Machine-learning estimates, not calculations

Within ML-predicted r2SCAN+rVV10, I4/mcm Ta2B(001) on I-42m Cu2ZnGeSe4(001) (remark: this method failed a lab check: work of separation) is found to have an ideal work of separation (W_sep) of 2.56 J/m2.

Cmcm Hf3AlN(010) on F-43m BeTe(110) was studied in ML-predicted r2SCAN+rVV10 (remark: this method failed a lab check: work of separation), where its ideal work of separation (W_sep) equals 2.01 J/m2.

the I-4 Zr3Te (110)/I4/m Ba2CaWO6 (112) interface was studied in ML-predicted r2SCAN+rVV10 (remark: this method failed a lab check: work of separation), where its ideal work of separation (W_sep) equals 2.47 J/m2.

Within ML-predicted r2SCAN+rVV10, P-6m2 ZrTe(11-20) on I4/mmm MoSi2(001) is found to have an ideal work of separation (W_sep) of 2.07 J/m2.

Within ML-predicted r2SCAN+rVV10, the P-62m Yb3Si5 (10-11)/Fm-3m CoO (100) interface (remark: this method failed a lab check: work of separation) is found to have an ideal work of separation (W_sep) of 1.1 J/m2.

Within ML-predicted r2SCAN+rVV10, Zn(0001) on Ta2O5(100) (B-type pentoxide structure) (remark: this method failed a lab check: a work of adhesion's change between two substrates) is found to have a separation work of 0.45 J/m2.

Within ML-predicted r2SCAN+rVV10, the P4/nmm LaOCl (001)/I4/mmm Sr2ZnN2 (001) interface is found to have an ideal work of separation (W_sep) of 0.34 J/m2.

Fm-3m TiN(100) on P63/mmc Cd(0001) was studied in ML-predicted r2SCAN+rVV10, where its ideal work of separation (W_sep) equals 0.86 J/m2.

Within ML-predicted r2SCAN+rVV10, Hf(0001) on Li3PO4(110) (lithiophosphate structure) (remark: this method failed a lab check: a work of adhesion's change between two substrates) is found to have a separation work of 0.85 J/m2.

Within ML-predicted r2SCAN+rVV10, the Cmcm ZrSi (010)/Pm-3m PrCd (110) interface is found to have an ideal work of separation (W_sep) of 2.15 J/m2.

Within ML-predicted r2SCAN+rVV10, the Imm2 Cu2SnTe3 (010)/P-3m1 Ag2F (10-10) interface is found to have an ideal work of separation (W_sep) of 0.72 J/m2.

Within ML-predicted r2SCAN+rVV10, Cmcm NiB(111) on Pmmn Cu3Al(001) is found to have an ideal work of separation (W_sep) of 2.78 J/m2.